Estimated by a model fitted to DFT

Q: What does ML-r2SCAN+rVV10 give for cubic YB6(110) on a cubic RuAl(110) substrate?
A: The ideal work of separation (W_sep) is 3.9 J m-2.

Q: What does ML-r2SCAN+rVV10 give for cubic ZrMo2(110) on a rhombohedral Sb2Te2Se(0001) substrate (remark: this method failed a lab check: work of separation)?
A: The ideal work of separation (W_sep) is 2.5 J m-2.

Task: estimate the ML-r2SCAN+rVV10 result for orthorhombic Pd7Se4(100) on an orthorhombic NiSi(001) substrate.
Answer: ideal work of separation (W_sep) 3.1 J m-2

Task: estimate the ML-r2SCAN+rVV10 result for cubic LuNiSb(110) on a monoclinic TiS3(001) substrate.
Answer: ideal work of separation (W_sep) 1.4 J m-2

Q: What does ML-r2SCAN+rVV10 give for tetragonal HfH2(112) on a rhombohedral Al2O3(01-12) substrate (remark: this method failed a lab check: work of separation)?
A: The ideal work of separation (W_sep) is 1.7 J m-2.

Task: estimate the ML-r2SCAN+rVV10 result for tetragonal Sr3Ti2O7(001) on a cubic AgBr(100) substrate.
Answer: ideal work of separation (W_sep) 1 J m-2

Task: estimate the ML-r2SCAN+rVV10 result for Pd(001) on LiF(110) (rock salt structure) (remark: this method failed a lab check: a work of adhesion's change between two substrates).
Answer: separation work 0.6 J m-2

Task: estimate the ML-r2SCAN+rVV10 result for monoclinic NbSb2(001) on a rhombohedral Ga2O3(01-12) substrate (remark: this method failed a lab check: work of separation).
Answer: ideal work of separation (W_sep) 2.5 J m-2

Q: What does ML-r2SCAN+rVV10 give for tetragonal Cr5B3(112) on a rhombohedral B6P(01-12) substrate (remark: this method failed a lab check: work of separation)?
A: The ideal work of separation (W_sep) is 3.9 J m-2.

Task: estimate the ML-r2SCAN+rVV10 result for cubic Laves phase MgCu2(111) on a hexagonal CdSe(10-10) substrate (remark: this method failed a lab check: work of separation).
Answer: ideal work of separation (W_sep) 1.3 J m-2

Q: What does ML-r2SCAN+rVV10 give for cubic Sc4C3(110) on a cubic Y2Ti2O7(110) substrate?
A: The ideal work of separation (W_sep) is 2.1 J m-2.

Task: estimate the ML-r2SCAN+rVV10 result for hexagonal Be(10-10) on a cubic Fe(110) substrate.
Answer: ideal work of separation (W_sep) 4.6 J m-2

Q: What does ML-r2SCAN+rVV10 give for P6/mmm MgB2(0001) on Fm-3m HfN(100)?
A: The ideal work of separation (W_sep) is 3.9 J m-2.

Q: What does ML-r2SCAN+rVV10 give for cubic YMg(110) on an orthorhombic MgGeN2(010) substrate (remark: this method failed a lab check: work of separation)?
A: The ideal work of separation (W_sep) is 2.4 J m-2.

Task: estimate the ML-r2SCAN+rVV10 result for tetragonal WSi2(001) on a hexagonal Yb3Si5(10-11) substrate.
Answer: ideal work of separation (W_sep) 2.1 J m-2

Task: estimate the ML-r2SCAN+rVV10 result for orthorhombic perovskite NdRhO3(100) on a cubic CdF2(110) substrate.
Answer: ideal work of separation (W_sep) 1.6 J m-2

Q: What does ML-r2SCAN+rVV10 give for monoclinic Te2O5(100) on a hexagonal WS2(0001) substrate?
A: The ideal work of separation (W_sep) is 0.6 J m-2.

Q: What does ML-r2SCAN+rVV10 give for tetragonal CoGa3(001) on a hexagonal Pr(0001) substrate?
A: The ideal work of separation (W_sep) is 2.9 J m-2.

Q: What does ML-r2SCAN+rVV10 give for Al(001) on GeO2(101) (rutile structure) (remark: this method failed a lab check: a work of adhesion's change between two substrates)?
A: The separation work is 2.7 J m-2.

Task: estimate the ML-r2SCAN+rVV10 result for hexagonal Ru2B3(10-12) on a tetragonal BaWO4(101) substrate (remark: this method failed a lab check: work of separation).
Answer: ideal work of separation (W_sep) 1.1 J m-2

Q: What does ML-r2SCAN+rVV10 give for hexagonal Mg(10-11) on a cubic SrMg(100) substrate?
A: The ideal work of separation (W_sep) is 1.3 J m-2.

Task: estimate the ML-r2SCAN+rVV10 result for P63/mmc Ti2AlN(0001) on I-42d AgInTe2(110) (remark: this method failed a lab check: work of separation).
Answer: ideal work of separation (W_sep) 2.5 J m-2

Task: estimate the ML-r2SCAN+rVV10 result for hexagonal Nb2AlC(0001) on a cubic HfB12(111) substrate.
Answer: ideal work of separation (W_sep) 8.3 J m-2

Task: estimate the ML-r2SCAN+rVV10 result for hexagonal Zr5Si3(0001) on a full-Heusler Co2FeAl(111) substrate.
Answer: ideal work of separation (W_sep) 4.1 J m-2